According to ML-r2SCAN shifted to the HSE06 gap with spin–orbit coupling, Rb₃Bi(VO₄)₂ in No. 164 has a Vd of 19.5.
At the ML-r2SCAN+rVV10 shifted to the HSE06 gap level, Ba₂TeBr₂ in No. 164 shows a Vd of 16.0.
According to ML-r2SCAN shifted to the HSE06 gap, K₂LiYF₆ in No. 1 has a Vd of 103.
At the ML-r2SCAN shifted to the HSE06 gap level, Na2GdIO6 in R-3 shows a Vd of 41.3.
According to ML-r2SCAN+rVV10 shifted to the HSE06 gap, NpH8PtC6BrF2 in P2/c has a Vd of 20.3.
At the ML-r2SCAN shifted to the HSE06 gap level, LaCrTeO₆ in No. 163 shows a Vd of 38.6.
According to ML-r2SCAN shifted to the HSE06 gap, ordered K₀.₅Li₀.₅CuF₃ in No. 15 has a Vd of 47.5.
At the ML-r2SCAN shifted to the HSE06 gap level, YAg₃OBr₄ in No. 129 shows a Vd of 16.9.
According to ML-r2SCAN shifted to the HSE06 gap, thionyl fluoride in No. 4 has a Vd of 52.8.
At the ML-r2SCAN+rVV10 shifted to the HSE06 gap level, RbNpH₂F₈ in No. 2 shows a Vd of 57.7.
At the ML-r2SCAN+U shifted to the HSE06 gap level, Sr6LaCr(BO3)6 in R-3 shows a Vd of 58.0.
At the ML-r2SCAN+rVV10 shifted to the HSE06 gap level, S24H14O4 in P-1 shows a Vd of 12.2.
At the ML-r2SCAN shifted to the HSE06 gap level, K₂Ba₂TeO₆ in No. 12 shows a Vd of 41.2.
At the ML-r2SCAN+rVV10 shifted to the HSE06 gap level, TlZnPSe₄ in No. 82 shows a Vd of 8.0.
At the ML-r2SCAN shifted to the HSE06 gap level, ScGeNbO₆ in No. 30 shows a Vd of 30.6.
At the ML-r2SCAN+rVV10 shifted to the HSE06 gap level, CaMgZnF₁₂ in No. 15 shows a Vd of 10.7.
At the ML-r2SCAN shifted to the HSE06 gap level, LiBa₂IO₆ in No. 12 shows a Vd of 46.4.
According to ML-r2SCAN+U shifted to the HSE06 gap, UGe₇V₈O₃₂ in No. 1 has a Vd of 13.3.
According to ML-r2SCAN shifted to the HSE06 gap, CdH₂Cr₂O₈ in No. 14 has a Vd of 17.4.
According to ML-r2SCAN+U shifted to the HSE06 gap, BaNi2(AsO4)2 in R-3 has a Vd of 43.8.
According to ML-r2SCAN+rVV10 shifted to the HSE06 gap, Ge₁₃H₁₂FNO₄ in No. 2 has a Vd of 9.4.
At the ML-r2SCAN+rVV10 shifted to the HSE06 gap level, Sn14H19ClS in P21/m shows a Vd of 6.00.
According to ML-r2SCAN+rVV10 shifted to the HSE06 gap, NH₄ZrH₂NS₂ in No. 29 has a Vd of 13.5.
According to ML-r2SCAN shifted to the HSE06 gap, Mg₄ScAg₈Ru₃O₁₇ in No. 8 has a Vd of 6.3.